A fitted model's guesses (not simulated directly)

compound; space group; functional; optical dielectric constant (imaginary part, 633 nm)
Y16AsP7S4; C2/m, #12; ML-r2SCAN; 6.2
Ba8Pd3Pt2; P4/nmm, #129; ML-r2SCAN; 9.5